Surrogate-model predictions

{"formula": "monoclinic ZrO2", "case": "complex of Be substituting for Zr and Zn at a site normally held by Zr at nearest-neighbour separation", "xc": "ML-estimated HSE06", "remark": "shallow levels aren't counted", "-1/-2 level relative to the VBM [eV]": 1.57}
{"formula": "beta-SiC", "case": "lutetium atom occupying a carbon site next to substitutional nitrogen on the carbon sublattice", "xc": "ML-estimated HSE06", "complex binding energy with E_F at the valence band's top [eV]": -0.62}
{"formula": "zinc-blende GaSb", "sg": "F-43m", "case": "first-neighbour pair formed by the Mn_i defect and Be on the Ga sublattice", "xc": "ML-HSE06", "binding energy of the +1 complex [eV]": 0.67}
{"formula": "zinc-blende ZnS", "case": "nearest-neighbour pair of one Ga atom in place of a host Zn atom and one Al atom in place of a host Zn atom", "xc": "ML-HSE06", "binding energy with the Fermi level at the conduction band's bottom [eV]": 0.59}
{"formula": "2H-MoS2", "sg": "P63/mmc", "case": "Fe on Mo's site next to interstitial H", "xc": "ML-predicted HSE06", "remark": "shallow levels aren't counted", "transition level above valence band (0/-1) [eV]": 1.22}
{"formula": "tetragonal rutile SnO2", "case": "fluorine in place of one oxygen atom next to sulfur substituting for oxygen", "xc": "estimated HSE06", "Fermi-level-dependent binding energy at the valence band's top [eV]": -1.29}
{"formula": "Y3Al5O12", "sg": "Ia-3d", "case": "Se migration by the interstitial mechanism, garnet, charge 0", "xc": "surrogate HSE06", "migration enthalpy [eV]": 0.79}
{"formula": "bixbyite Y2O3", "case": "-1 state of P atom at an interstitial site", "xc": "ML-estimated r2SCAN", "diffusion barrier [eV]": 1.41}
{"formula": "bixbyite In2O3", "case": "La on the In site next to Mo in place of one In atom", "xc": "ML-HSE06", "remark": "shallow levels aren't counted", "transition level above valence band (+3/+2) [eV]": 1.64}
{"formula": "diamond", "case": "+1 state of C-site As with an adjacent C vacancy", "xc": "ML-r2SCAN", "migration enthalpy [eV]": 9}
{"formula": "polar orthorhombic HfO2", "case": "W on the Hf sublattice with the O monovacancy as its nearest neighbour", "xc": "ML-estimated HSE06", "binding energy (positive if they attract) (W_Hf(-2) + v_O(0) → W_Hf–v_O(-2)) [eV]": 1.58}
{"formula": "InGaZnO₄", "sg": "P2/m, monoclinic", "case": "defect pair of a Be-on-Zn substitution and interstitial vanadium, compositionally ordered alloy", "xc": "ML-predicted HSE06", "association energy (energy cost of separating the pair) for E_F = E_v + E_g/2 [eV]": 0.79}
{"formula": "B1 MgO", "case": "Ba on Mg's site next to Ti on Mg's site", "xc": "ML-estimated HSE06", "binding energy (Fermi level at mid-gap) [eV]": 0.17}
{"formula": "zinc-blende AlAs", "case": "complex of the Li_Al substitutional defect and substitutional I on the As site at nearest-neighbour separation", "xc": "estimated HSE06", "neutral-state association energy [eV]": 4.7}
{"formula": "wurtzite ZnO", "case": "complex of substitutional Ta on the Zn site and the Li_i defect at nearest-neighbour separation", "xc": "ML-predicted HSE06", "E_B (neutral) [eV]": -0.5}
{"formula": "zinc-blende GaAs", "sg": "F-43m", "case": "S on As's site next to interstitial N", "xc": "ML-predicted HSE06", "reaction energy gain for S_As(+1) + N_i(0) → S_As–N_i(+1) [eV]": 0.24}